formula, functional, result
HfZrO4(101) (P-1) [baddeleyite (-101)]/SiO2(10-10) (P3_221) heterojunction, ML-r²SCAN+rVV10 with HSE06 band edges, band offset CBM(HfZrO4) − CBM(SiO2) -1.49 eV
PbTe(110) (Fm-3m)/MoSe2(0001) (P6_3/mmc) heterojunction, ML-r²SCAN+rVV10 with HSE06 band edges, band offset CBM(PbTe) − CBM(MoSe2) -0.45 eV
P63mc InN(0001)A on R-3m TlBiS2(0001), ML-r²SCAN+rVV10 with HSE06 band edges, band offset CBM(InN) − CBM(TlBiS2) -0.66 eV
Pn-3m Cu2O(110) on I-42d CdSnAs2(110), ML-r²SCAN+rVV10 with HSE06 band edges, band offset CBM(Cu2O) − CBM(CdSnAs2) 1.39 eV
Ag2BaSnS4(001) (I222)/Si(111) (Fd-3m) heterojunction, ML-r²SCAN+rVV10 with HSE06 band edges, band offset CBM(Ag2BaSnS4) − CBM(Si) 0.35 eV
CdBr2(0001) (P6_3mc) [4H polytype]/BiScO3(010) (Cc) heterojunction, ML-r²SCAN+rVV10 with HSE06 band edges, band offset CBM(CdBr2) − CBM(BiScO3) -0.69 eV
SnO2(110) (P4_2/mnm)/SrTiO3(100) (Pm-3m) heterojunction, ML-r²SCAN+rVV10 with HSE06 band edges, band offset CBM(SnO2) − CBM(SrTiO3) -1.32 eV
BaO2(001) (I4/mmm)/SrS(100) (Fm-3m) heterojunction, ML-r²SCAN+rVV10 with HSE06 band edges, band offset CBM(BaO2) − CBM(SrS) -0.25 eV
Cs2HgO2(001) (I4/mmm)/Y3TaO7(110) (C222_1) heterojunction, ML-r²SCAN+rVV10 with HSE06 band edges, band offset CBM(Cs2HgO2) − CBM(Y3TaO7) -0.44 eV
"MgF2(110) (P4_2/mnm)/LiCl(100) (Fm-3m) heterojunction, lattice match 2", ML-r²SCAN+rVV10 with HSE06 band edges, band offset CBM(MgF2) − CBM(LiCl) -1.31 eV
Ia-3 Y2O3(110) on Pnnm In4Se3(100), ML-r²SCAN+rVV10 with HSE06 band edges, band offset CBM(Y2O3) − CBM(In4Se3) 2.27 eV
P63mc MgTe(11-20) on Fm-3m Cs2PbCl6(110), ML-r²SCAN+rVV10 with HSE06 band edges, band offset CBM(MgTe) − CBM(Cs2PbCl6) 2.66 eV
"CaSO4(100) (Cmcm)/Si(110) (Fd-3m) heterojunction, lattice match 4", ML-r²SCAN+rVV10 with HSE06 band edges, band offset CBM(CaSO4) − CBM(Si) 2.73 eV
P42/nmc HfO2(100) on F-43m GaAs(110), ML-r²SCAN+rVV10 with HSE06 band edges, band offset CBM(HfO2) − CBM(GaAs) 1.25 eV
"Ga2O3(10-11) (R-3c)/BN(111)B (F-43m) heterojunction, lattice match 2", ML-r²SCAN+rVV10 with HSE06 band edges, band offset CBM(Ga2O3) − CBM(BN) -3.54 eV
Sb2Se3(100) (Pnma)/Rb2PbCl6(111) (Fm-3m) heterojunction, ML-r²SCAN+rVV10 with HSE06 band edges, band offset CBM(Sb2Se3) − CBM(Rb2PbCl6) 0.78 eV
F-43m SiC(110) on I-42d CuInSe2(110), ML-r²SCAN+rVV10 with HSE06 band edges, band offset CBM(SiC) − CBM(CuInSe2) 0.66 eV
"La2O3(110) (Ia-3)/InGaAs2(100) (P-4m2) [zincblende (110)] heterojunction, lattice match 2", ML-r²SCAN+rVV10 with HSE06 band edges, band offset CBM(La2O3) − CBM(InGaAs2) 1.87 eV
ZnSe(111)B (F-43m)/PdF4(010) (Fdd2) heterojunction, ML-r²SCAN+rVV10 with HSE06 band edges, band offset CBM(ZnSe) − CBM(PdF4) 0.87 eV
"CuGaTe2(110) (I-42d)/BaPbO3(121) (Imma) heterojunction, lattice match 2", ML-r²SCAN+rVV10 with HSE06 band edges, band offset CBM(CuGaTe2) − CBM(BaPbO3) 1.70 eV
Fe2O3(10-11) (R-3c)/GaAs(110) (F-43m) heterojunction, ML-r²SCAN+rVV10 with HSE06 band edges, band offset CBM(Fe2O3) − CBM(GaAs) 0.08 eV
CuCl(100) (F-43m)/ZrO2(100) (Pca2_1) heterojunction, ML-r²SCAN+rVV10 with HSE06 band edges, band offset CBM(CuCl) − CBM(ZrO2) 0.03 eV
"InN(10-10) (P6_3mc)/SrZrO3(100) (Pm-3m) heterojunction, lattice match 3", ML-r²SCAN+rVV10 with HSE06 band edges, band offset CBM(InN) − CBM(SrZrO3) -3.06 eV
Cu2GeS3(010) (Cc)/BaMg2P2(0001) (P-3m1) heterojunction, ML-r²SCAN+rVV10 with HSE06 band edges, band offset CBM(Cu2GeS3) − CBM(BaMg2P2) -0.23 eV
Sc2S3(111) (Fddd)/ZnSe(110) (F-43m) heterojunction, ML-r²SCAN+rVV10 with HSE06 band edges, band offset CBM(Sc2S3) − CBM(ZnSe) -0.81 eV
"CuCrO2(1-102) (R-3m)/Cu2O(111) (Pn-3m) heterojunction, lattice match 3", ML-r²SCAN+rVV10 with HSE06 band edges, band offset CBM(CuCrO2) − CBM(Cu2O) 0.98 eV
Fm-3m NaCl(100) on P-1 In4Sn3O12(01-1), ML-r²SCAN+rVV10 with HSE06 band edges, band offset CBM(NaCl) − CBM(In4Sn3O12) 3.65 eV
LiI(100) (Fm-3m)/CaSe(100) (Fm-3m) heterojunction, ML-r²SCAN+rVV10 with HSE06 band edges, band offset CBM(LiI) − CBM(CaSe) 1.35 eV
P21/m HfS3(001) on I-42d CuBSe2(103), ML-r²SCAN+rVV10 with HSE06 band edges, band offset CBM(HfS3) − CBM(CuBSe2) -1.61 eV
Ba5Sb4(100) (Cmce)/SrZnO2(001) (Pnma) heterojunction, ML-r²SCAN+rVV10 with HSE06 band edges, band offset CBM(Ba5Sb4) − CBM(SrZnO2) -0.34 eV
Cs2ZrCl6(111) (Fm-3m)/Bi2Se3(0001) (R-3m) heterojunction, ML-r²SCAN+rVV10 with HSE06 band edges, band offset CBM(Cs2ZrCl6) − CBM(Bi2Se3) 2.64 eV
Rb2PtS2(001) (Immm)/CdS(100) (F-43m) heterojunction, ML-r²SCAN+rVV10 with HSE06 band edges, band offset CBM(Rb2PtS2) − CBM(CdS) 1.51 eV